Approximate values from a learned model for real and hypothetical materials (not simulated directly):

Pt(111)/LaRh(010) junction by ML-r2SCAN+rVV10 (remark: this method failed a lab check) => work of separation (WoS) 3.4 J/m2
CuAu3(110)/CuAlS2(101) junction by ML-r2SCAN+rVV10 (remark: this method failed a lab check) => work of separation (WoS) 1.4 J/m2
Al(100)/K2PtCl4(001) junction by ML-r2SCAN+rVV10 (remark: this method failed a lab check) => work of separation (WoS) 0.2 J/m2
TiAl3(101)/Cs2O(0001) junction by ML-r2SCAN+rVV10 (remark: this method failed a lab check) => work of separation (WoS) 0.4 J/m2
Co2Si(001)/ZnTe(110) junction by ML-r2SCAN+rVV10 (remark: this method failed a lab check) => work of separation (WoS) 1.5 J/m2
Mg(0001)/IrO2(110) junction, fit 2 by ML-r2SCAN+rVV10 (remark: this method failed a lab check) => work of separation (WoS) 3.6 J/m2
PrOI(001)/Ca3Ti2O7(100) junction by ML-r2SCAN+rVV10 (remark: this method failed a lab check) => work of separation (WoS) 0.3 J/m2
I-42d AgGaS2(101) on C2/m Y2Si2O7(010) by ML-r2SCAN+rVV10 (remark: this method failed a lab check) => work of separation (WoS) 1.0 J/m2
P-3m1 Nd2O2S(0001) on Fm-3m ZrN(100) by ML-r2SCAN+rVV10 (remark: this method failed a lab check) => work of separation (WoS) 1.5 J/m2
ZrSe2(0001)/MoO3(100) junction by ML-r2SCAN+rVV10 (remark: this method failed a lab check) => work of separation (WoS) 0.2 J/m2
InSb(100)/CaTe(100) junction by ML-r2SCAN+rVV10 (remark: this method failed a lab check) => work of separation (WoS) 0.5 J/m2
Cu3Al(001)/TiAl3(112) junction by ML-r2SCAN+rVV10 (remark: this method failed a lab check) => work of separation (WoS) 3.1 J/m2
Cu(111)/CaTe(100) junction by ML-r2SCAN+rVV10 (remark: this method failed a lab check) => work of separation (WoS) 1.0 J/m2
SrMg2Sb2(0001)/Ca2SnO4(010) junction by ML-r2SCAN+rVV10 (remark: this method failed a lab check) => work of separation (WoS) 1.7 J/m2
TiIr3(110)/AlSb(110) junction by ML-r2SCAN+rVV10 (remark: this method failed a lab check) => work of separation (WoS) 3.5 J/m2
SrGeO3(10-1)/Ba3P14(10-1) junction by ML-r2SCAN+rVV10 (remark: this method failed a lab check) => work of separation (WoS) 0.5 J/m2
Pd(111)/CoNi(100) [P4/mmm] junction by ML-r2SCAN+rVV10 (remark: this method failed a lab check) => work of separation (WoS) 4.4 J/m2
BaZrO3(100)/hexagonal BN(0001) junction by ML-r2SCAN+rVV10 (remark: this method failed a lab check) => work of separation (WoS) 0.5 J/m2
SiS2(010)/Ca4As2O(001) junction by ML-r2SCAN+rVV10 (remark: this method failed a lab check) => work of separation (WoS) 0.3 J/m2
LaSe(100)/CuAlS2(110) junction by ML-r2SCAN+rVV10 (remark: this method failed a lab check) => work of separation (WoS) 1.0 J/m2
CuAl(001)/BeSiN2(010) junction, fit 2 by ML-r2SCAN+rVV10 (remark: this method failed a lab check) => work of separation (WoS) 2.0 J/m2
Pt(111)/trigonal SiO2(10-11) junction, fit 3 by ML-r2SCAN+rVV10 (remark: this method failed a lab check) => work of separation (WoS) 1.9 J/m2
K2SiF6(111)/monoclinic Ga2O3(100) junction by ML-r2SCAN+rVV10 (remark: this method failed a lab check) => work of separation (WoS) 0.3 J/m2
Al(110)/HoAuSn(110) junction by ML-r2SCAN+rVV10 (remark: this method failed a lab check) => work of separation (WoS) 2.0 J/m2
WSi2(101)/PtTe2(0001) junction by ML-r2SCAN+rVV10 (remark: this method failed a lab check) => work of separation (WoS) 1.0 J/m2
HfTe3(001)/BAs(100) junction by ML-r2SCAN+rVV10 (remark: this method failed a lab check) => work of separation (WoS) 0.6 J/m2
YPt2(110)/Cu(100) junction, fit 2 by ML-r2SCAN+rVV10 (remark: this method failed a lab check) => work of separation (WoS) 3.0 J/m2
Lu(0001)/InSb(111)A junction by ML-r2SCAN+rVV10 (remark: this method failed a lab check) => work of separation (WoS) 2.2 J/m2
TiAl(110)/TeO3(01-12) junction by ML-r2SCAN+rVV10 (remark: this method failed a lab check) => work of separation (WoS) 6.4 J/m2
Sb2TeSe2(0001)/Pd3B(001) junction by ML-r2SCAN+rVV10 (remark: this method failed a lab check) => work of separation (WoS) 1.2 J/m2
tetragonal MoO2(100)/SnSe2(0001) junction by ML-r2SCAN+rVV10 (remark: this method failed a lab check) => work of separation (WoS) 0.2 J/m2
SnF4(001)/Cu2SiSe3(010) junction by ML-r2SCAN+rVV10 (remark: this method failed a lab check) => work of separation (WoS) 0.5 J/m2